# Properties predicted by machine learning

Calculations on IrCuZnVO₆ (#3) (at T = 300 K) with ML-r²SCAN yield an isotopically pure lattice thermal conductivity of 4.4 W/(m K). Calculations on a (001) slab of Sc₃Ag₂ (#83) with ML-r²SCAN yield a surface energy of 1.28 J/m². With ML-r2SCAN on a learned potential's paths, we obtain for O vacancy (v(O)) diffusion in Mg₄Sb₂O₉ (#165) (ion charge: -2, path: the easiest) a migration barrier of 1.28 eV. Calculations on the rhombohedral B₆As(101̄1)/γ-AgI(110) interface with ML-r2SCAN+rVV10 with HSE06 band edges yield a valence offset (film less substrate) of -0.30 eV.